SrHf$_2$(PS$_4$)$_2$ (space group P2$_1$/c, no. 14) by ML-r²SCAN+U and HSE06 => ε$_{ionic}$ 5.3
FeCoRhOF$_7$ (space group P-1, no. 2) by ML-r²SCAN+U and HSE06 => ε$_{ionic}$ 4.42
caesium hydrogen selenate (space group P1, no. 1) by ML-r²SCAN => ε$_{ionic}$ 3.26
Cs$_9$Ti$_2$Bi$_3$S$_{13}$ (space group P2$_1$3, no. 198) by ML-r²SCAN and r²SCAN+rVV10 => ε$_{ionic}$ 4.53
BeNb2O6 (space group Pbcn) by ML-r²SCAN+U and HSE06 => ε$_{ionic}$ 28.5
MgZn4Te5 (space group P3m1) by ML-r²SCAN and r²SCAN+rVV10 => ε$_{ionic}$ 2.35
LuScO$_2$S (space group P4mm, no. 99) by ML-r²SCAN => ε$_{ionic}$ 8.6
BaFe$_2$F$_8$ (space group C2, no. 5) by ML-r²SCAN+U and HSE06 => ε$_{ionic}$ 7.1
HfZr$_2$O$_6$ (space group P2$_1$/c, no. 14) by ML-r²SCAN => ε$_{ionic}$ 16.4
Li4Al3Ge3O12F (space group P-43n) by ML-r²SCAN => ε$_{ionic}$ 2.76
SnFe(CO$_3$)$_2$ (space group P-1, no. 2) by ML-r²SCAN+U and HSE06 => ε$_{ionic}$ 11.9
nickel cobalt cyclotetraphosphate (space group C2/c, no. 15) by ML-r²SCAN+U and HSE06 => ε$_{ionic}$ 2.97
CoMo3WO8 (space group P21/c) by ML-r²SCAN+U and HSE06 => ε$_{ionic}$ 8.7
AgBiZn$_2$F$_8$ (space group I422, no. 97) by ML-r²SCAN and HSE06 => ε$_{ionic}$ 9.9
Ca$_2$MgPAs (space group Cmc2$_1$, no. 36) by ML-r²SCAN and r²SCAN+rVV10 => ε$_{ionic}$ 6.8
LaGd$_3$S$_6$ (space group P2$_1$/m, no. 11) by ML-r²SCAN => ε$_{ionic}$ 9.9
Na$_2$Zn(CO$_3$)$_2$ (space group R-3, no. 148) by ML-r²SCAN => ε$_{ionic}$ 5.4
CuMg$_2$P$_2$O$_8$ (space group P2$_1$/c, no. 14) by ML-r²SCAN and HSE06 => ε$_{ionic}$ 3.23
TlAuHfO5 (space group P4212) by ML-r²SCAN+U and HSE06 => ε$_{ionic}$ 9.6
K$_2$PuSi$_6$O$_{15}$ (space group P-1, no. 2) by ML-r²SCAN => ε$_{ionic}$ 3.69
Sm$_2$CuAgSb$_2$S$_8$ (space group Pmc2$_1$, no. 26) by ML-r²SCAN and PBEsol+U => ε$_{ionic}$ 15.8
Sm$_2$MgO$_4$ (space group I4/mmm, no. 139) by ML-r²SCAN => ε$_{ionic}$ 45.0
BaRaMo2S8 (space group I-4m2) by ML-r²SCAN => ε$_{ionic}$ 3.23
double perovskite calcium orthotellurate by ML-r²SCAN => ε$_{ionic}$ 10.3